Machine-learning estimates, not calculations

[ML-predicted r²SCAN+rVV10] HfC(100) (Fm3̄m) deposited on GeAsSe(001) (Pnna) (remark: this method failed a lab check: work of separation): interfacial work of separation = 0.52 J m⁻²
[ML-predicted r²SCAN+rVV10] CuPd(110) on LaInO3(001) (orthorhombic perovskite structure) (remark: this method failed a lab check: a work of adhesion's change between two substrates): interfacial work of separation = 1.58 J m⁻²
[ML-predicted r²SCAN+rVV10] Fm-3m Fe3Al(100) on F-43m GaAs(100) (remark: this method failed a lab check: work of separation): interfacial work of separation = 2.95 J m⁻²
[ML-predicted r²SCAN+rVV10] WC(101̄1) (P6̄m2) deposited on CdTe(110) (F4̄3m) (remark: this method failed a lab check: work of separation): interfacial work of separation = 1.51 J m⁻²
[ML-predicted r²SCAN+rVV10] V₃Si(110) (Pm3̄n) deposited on LaCuOSe(102) (P4/nmm) (remark: this method failed a lab check: work of separation): interfacial work of separation = 2.62 J m⁻²
[ML-predicted r²SCAN+rVV10] NiS(112̄0) (R3m) deposited on Ba₂ZnN₂(001) (I4/mmm) (remark: this method failed a lab check: work of separation): interfacial work of separation = 1.22 J m⁻²
[ML-predicted r²SCAN+rVV10] olivine-structured BeAl₂O₄(101) with a Mo(110) overlayer (remark: this method failed a lab check: a work of adhesion's change between two substrates): interfacial work of separation = 2.04 J m⁻²
[ML-predicted r²SCAN+rVV10] LaMg₃(111) (Fm3̄m) deposited on CaCrO₄(110) (I4₁/amd) (remark: this method failed a lab check: work of separation): interfacial work of separation = 1.87 J m⁻²
[ML-predicted r²SCAN+rVV10] Pt₂Ge(101̄0) (P6̄2m) deposited on TmIn₃(111) (Pm3̄m): interfacial work of separation = 2.79 J m⁻²
[ML-predicted r²SCAN+rVV10] NbGa₃(112) (I4/mmm) deposited on ZnSiN₂(010) (Pna2₁) (remark: this method failed a lab check: work of separation): interfacial work of separation = 2.04 J m⁻²
[ML-predicted r²SCAN+rVV10] SrNb₄O₆(001) (P4/mmm) deposited on Mo₂GaC(101̄2) (P6₃/mmc): interfacial work of separation = 1.67 J m⁻²
[ML-predicted r²SCAN+rVV10] Pt(110) (Fm3̄m) deposited on PtSn(101̄1) (P6₃/mmc): interfacial work of separation = 3.5 J m⁻²